Surrogate-model predictions

monoclinic HfO2, Te at a site normally held by O next to N at an interstitial site
functional: surrogate HSE06
remark: shallow levels aren't counted
+8/+6 thermodynamic level below the CBM: 5.17 eV

wurtzite GaN, Se_N substitution next to a W atom occupying a Ga site
functional: ML-predicted HSE06
remark: shallow levels aren't counted
CBM-referenced depth of ε(+1/0): 0.06 eV

germanium, Al on Ge's site next to Zn on Ge's site
functional: ML-estimated HSE06
remark: shallow levels aren't counted
-1/-2 thermodynamic level below the CBM: 0.47 eV

4H-SiC (P63mc), nearest-neighbour configuration of a single Sc atom replacing Si and the Bi-on-C substitution
functional: ML-HSE06
remark: shallow levels aren't counted
0/-2 level below the conduction band minimum: 0.1 eV